None of the values below was calculated or measured; each is a machine-learned estimate of what the named method would yield. Some random noise has been added.

Method: ML-predicted r2SCAN; property: bulk-to-interface segregation energy; structure: PtIn2 on Si(001) with Cu at an interstitial site at the interface (remark: an idealized interface); value: about -1.2 eV.
For substitutional Mg on the Si site at the Si(001) face beneath a layer of YIr (remark: an idealized interface), the interfacial segregation energy expected from ML-predicted r2SCAN is -2.9 eV.
Question: For the NiAl(110)/olivine-type BeAl2O4(100) stack with B at 0.19 monolayer coverage between the layers (remark: not checked against measurements), what is the relaxed separation energy per unit area in ML-predicted r2SCAN? Answer: 1.3 J/m2.
Entry for a substitutional Bi atom immediately neighbouring the Pt interstitial in Ge (Fd-3m): ML-predicted HSE06 binding energy (energy released when two neutral defects form a neutral pair) = 0.2 eV.
For a system consisting of one Cr atom in an interstitial position at the interface that Si(001) forms with amorphous Al2O3 (remark: an idealized interface; a learned potential made the glass), the ML-predicted r2SCAN interfacial segregation energy (energy at the preferred interface site, taking the semiconductor interior as zero) is -0.1 eV.
The ML-predicted HSE06 number for the binding energy (drop in energy from two distant neutral defects to one neutral pair) of the nearest-neighbour configuration of an interstitial W atom and Fe on a host lattice site in Si (Fd-3m) is 2.4 eV.
The ML-predicted r2SCAN prediction for the interfacial work of separation (both surfaces relaxed, impurity retained by the one that binds it more strongly) of the Ag(001)/paratellurite-type TeO2(101) boundary decorated with 1/3 ML of Si (remark: not checked against measurements) is about 0.3 J/m2.
Result for the nearest-neighbour pair of a single Ru interstitial and N at a site normally held by P in GaP, ML-predicted HSE06 level, neutral complex binding energy: 1.1 eV.
Evaluating the segregation energy (negative when the best interface site is more stable than a site inside the semiconductor) for the Sc_i defect in the interfacial region of W/Si(001) (remark: an idealized interface) with ML-predicted r2SCAN gives about -2.3 eV.
The ML-predicted HSE06 prediction for the defect binding energy (pair and separate parts all uncharged, positive means bound) of Hf on the Si sublattice and the Sc_Si substitutional defect in adjacent positions in the SiGe lattice is 0.6 eV.
Q: What is the ML-predicted HSE06 binding energy (separated minus paired, all defects neutral) for the 1NN complex of the Cl-on-Si substitution with substitutional W on the Si site in silicon? A: 2.3 eV.
The ML-predicted HSE06 result for the defect-pair binding energy of SiGe (F-43m) with the Nb interstitial sitting right next to Sc occupying one Ge site (remark: all defects neutral) is 2.00 eV.
For amorphous Y2O3 on Si(001) with one Al atom in an interstitial position at the interface (remark: an idealized interface; a learned potential made the glass), ML-predicted r2SCAN gives the segregation energy as -4.3 eV.
Turning to interstitial Li at the buried interface of amorphous Lu2O3-covered Ge(001) (remark: an idealized interface; a learned potential made the glass), the ML-predicted r2SCAN best-site segregation energy amounts to -1.86 eV.
The bulk-to-interface transfer energy (dopant energy at the best interface site minus that in the semiconductor) that ML-predicted r2SCAN assigns to the Mo_i defect at the junction of amorphous Si0.9Ge0.1O2 and Si(001) (remark: an idealized interface; a learned potential made the glass) is -1.0 eV.
The ML-predicted r2SCAN number for the interface segregation energy (lowest-energy interface site minus semiconductor bulk site) of Hf at an interstitial site at the interface between Pd2Si and Ge(111) (remark: an idealized interface) is -3.1 eV.
Q: What is the ML-predicted HSE06 neutral-state binding energy for one Re atom in place of a host Ga atom immediately neighbouring one Si atom in place of a host As atom in GaAs (F-43m)? A: 0.5 eV.
